Learned estimates of DFT results for known or invented materials (not first-principles results)

When a (001)-oriented surface of triclinic C27H27NO4 (space group P1, no. 1) is calculated with ML-DFT-r2SCAN, the surface energy per unit area is 0.04 J m⁻².